Co₂Cu₃MoW₄ (No. 166)
functional: ML-r2SCAN
intraband plasma frequency: 3.26 eV

Ba₆TeSe₃S₂ (No. 12)
functional: ML-r²SCAN+rVV10
remark: without LO-TO splitting
highest phonon wavenumber at q = 0 (without LO–TO splitting): 184 1/cm